* Y3Nb8B4Au2S6(11-22) surface (P-6m2, #187): ML-DFT (r2SCAN) work function Φ 3.74 eV
* amorphous Ba66Te34 oxynitride with 42% N: ML-r²SCAN+rVV10 (remark: a learned potential made the glass) E_form -1.72 eV per atom
* Ru (P63/mmc), dilute Ir solute: ML-DFT (r2SCAN) solution energy relative to the elemental solute -0.06 eV
* non-crystalline Si0.64Ca0.15B0.11Ta0.1O0.81N0.69: ML-DFT (r2SCAN) (remark: a learned potential made the glass) static k value 8.6
* K2CdThS4 (P2/m, #10), Sb-for-S substitution (SbS): an ML model of the study of a defect (r²SCAN, against HSE06's band edges, with one trapped carrier's self-interaction removed) (remark: further charges may be stable) E_f(defect) at E_F = (E_V + E_C)/2 for the most favorable chemical potentials 1.77 eV
* amorphous HfSiO4 with a crystalline Hf3NbC4 overlayer, with 7 interfacial O atoms per nm²: ML-DFT (r2SCAN) (remark: a learned potential made the glass; this method failed a lab check) gate electrode EWF 4.03 eV
* ScNbMnAl3 (P6_3mc, #186): ML-DFT (r2SCAN) ω_p 1.85 eV
* tetragonal Pt3Ge(101)/palmierite-type Ba3P2O8(0001): ML-r²SCAN+rVV10 (remark: this method failed a lab check) work of separation W_sep 0.63 J/m2
* Ba7Mg2In4Sb2P8 (C2, #5), Mg antisite on the Ba site (MgBa), growth conditions giving the lowest defect formation energy: ML-r²SCAN+rVV10 with HSE06 band edges (remark: further charges may be stable) formation energy for E_F in the middle of the band gap 0.92 eV
* VGe2/β-Ga2O3(100) Schottky junction: ML-r²SCAN with HSE06 band edges (remark: this method failed a lab check) electron Schottky barrier 0.61 eV
* non-crystalline As63Ge19Te18: ML-r²SCAN+rVV10 (remark: a learned potential made the glass) E_form 0.10 eV per atom
* cubic TaC(100) deposited on monoclinic Ta2O5(100): ML-r²SCAN+rVV10 with HSE06 band edges (remark: this method failed a lab check) electron Schottky barrier 0.44 eV
* non-crystalline B52Y27P21: ML-DFT (r2SCAN) (remark: a learned potential made the glass) material density 4.38 g/cm³
* Y11Co4Zn9 (Pnma, #62): ML-DFT (r2SCAN) bulk modulus K 67 GPa
* Na2AgNbS4 (Fddd, #70): ML-HSEsol static ε_r 7.6
* 1L-BiOCl contacted by PtTe: ML-r²SCAN+rVV10 ideal work of separation (unrelaxed) 0.23 J/m2
* non-crystalline As37Te37Se26: ML-r²SCAN+rVV10 (remark: a learned potential made the glass) E-modulus 17.3 GPa
* non-crystalline Si0.58Ta0.42O1.2N0.67: ML-DFT (r2SCAN) (remark: a learned potential made the glass) E_form -2.14 eV per atom
* TlGeTe2 (P-42_1m, #113), interstitial Te (Te_i), growth conditions giving the lowest defect formation energy: ML-r²SCAN with HSE06 band edges (remark: further charges may be stable) formation energy for E_F in the middle of the band gap 1.07 eV
* CdGeTe3 in bilayer form: ML-r²SCAN+rVV10 (remark: this method failed a lab check) ideal work of separation 0.288 J/m2
* ZnNbO4·H2O (C2/c, #15): ML-DFT (r2SCAN) electronic part of the relative permittivity (ε_el) 3.60
* SrGdZr4N7 (P63mc): ML-DFT (r2SCAN) electron effective mass 0.52 m_0
* ScAsO4 (I41/a), interstitial O: an ML model of the study of a defect (r²SCAN, against HSE06's band edges) (remark: further charges may be stable) E_f(defect) at E_F = (E_V + E_C)/2 for the most favorable chemical potentials 3.77 eV
* GaAs/In0.25Ga0.75As0.5P0.5 (substrate: GaAs(001)): ML-HSE06 with spin–orbit coupling (remark: this method failed a lab check) ΔE_c (In0.25Ga0.75As0.5P0.5 relative to GaAs) 0.05 eV